A fitted model's guesses for materials that may not exist.

According to ML-r2SCAN, the trigonal Ru$_3$AgGa$_2$Sc$_2$(10$\bar{1}$0) surface (P31m) has a work function of 3.83 eV.
According to an ML model of a dielectric-dependent hybrid + SOC, the KNb$_{0.25}$Ta$_{0.75}$O$_3$/NaSbO$_3$ heterojunction on a (001) AgNbO$_3$ substrate (remark: this method failed a lab check) has a conduction band offset E$_c$(NaSbO$_3$) − E$_c$(KTa$_{0.75}$Nb$_{0.25}$O$_3$) of -0.89 eV.
At the ML-r2SCAN level, tetragonal Al$_2$CuTi$_5$ (I4/mmm) shows a formation energy of -0.23 eV/atom.
According to ML-r2SCAN, Ba3MgZn20Cu24 (Cmme) has an estimated energy band gap of 0.00 eV.
According to ML-r2SCAN, Al at infinite dilution in cubic Cr (P4$_1$32) has an enthalpy of solution from the pure element of -0.42 eV.
At the ML model of the study of adsorption in HSE06+D4 (starting from r2SCAN's structures) level, the (001) surface of SrV2O6 (C2/m) shows a HSE06-D4 adsorption energy of H$_2$O of -0.86 eV.
At the ML-r2SCAN+rVV10 level, KOsH2Cl8 (P-1) shows a m$_e$* of 11.4 m_0.
According to ML-r2SCAN+U, triclinic RhCr$_3$Ca$_8$As$_4$O$_{24}$ (P$\bar{1}$) has a bulk modulus B$_0$ of 178 GPa.
At the ML-r2SCAN level, a Sn$_3$Ni electrode on amorphous HfO$_2$ (remark: a learned potential made the glass; this method failed a lab check) shows an EWF of 4.32 eV.
At the ML-r2SCAN level, hexagonal Co$_4$Fe$_3$Lu$_2$B$_3$ (P6/mmm) shows a rigidity modulus of 108 GPa.
At the ML-r2SCAN level, the (10-10) surface of TlY4N3 (P63/mmc) shows a work function of 2.69 eV.
At the ML-r2SCAN+rVV10 level, a TiO$_2$ (100) (P4$_2$/mnm)/Bi$_2$MgO$_6$ (100) (P4$_2$/mnm) junction (remark: this method failed a lab check) shows an ideal work of separation of 2.27 J m-2.
According to ML-r2SCAN+U, monoclinic UBa$_2$K$_3$O$_6$ (C2/m) has an estimated energy band gap of 2.47 eV.
According to ML-r2SCAN, orthorhombic Ti$_2$Ca$_3$B$_9$C$_6$N$_4$ (Pmma) has a rigidity modulus of 130 GPa.
According to ML-r2SCAN, the hexagonal InTa$_2$P(10$\bar{1}$2) surface (P6$_3$/mmc) has a work function of 3.99 eV.
According to ML-r2SCAN, the tetragonal CoK$_2$F$_4$(001) surface (I4/mmm) has a valence band maximum below the vacuum level of 3.21 eV.
At the ML-HSE06 + SOC level, the ZnTe/MgSe heterojunction on a (001) GaAs substrate (remark: this method failed a lab check) shows a conduction band offset E$_c$(MgSe) − E$_c$(ZnTe) of -0.29 eV.
At the ML-r2SCAN level, HfSi2 on c-BN(110) shows an areal energy density of the interface of 2.75 J m-2.
At the ML-r2SCAN+rVV10 level, Sr (111) on YTaO$_4$ ($\bar{1}$11) (M′-fergusonite structure) (remark: this method failed a lab check) shows an ideal work of separation of 0.93 J m-2.
According to ML-r2SCAN+rVV10 with HSE06 band edges, Pd (111) on SiC (11$\bar{2}$0) (4H structure) has an electron injection barrier of 1.77 eV.
According to ML-r2SCAN+rVV10, a Mo (110) (Im$\bar{3}$m)/Lu$_2$WO$_6$ (001) (P2/c) junction (remark: this method failed a lab check) has an ideal work of separation of 2.33 J m-2.
At the ML-r2SCAN+rVV10 level, Al–Sc–Pb–O glass (18.4 at.% Al, 14.2 at.% Sc, 9.2 at.% Pb and 58.2 at.% O) (remark: a learned potential made the glass) shows a formation energy of -3.04 eV/atom.
At the ML-r2SCAN+rVV10 level, AgMg (110) on AlPO$_4$ (10$\bar{1}$2) (berlinite structure) (remark: this method failed a lab check) shows an ideal work of separation of 0.66 J m-2.
According to ML-r2SCAN, ZrNi3 on InAlAs2(110) has an areal energy density of the interface of 0.82 J m-2.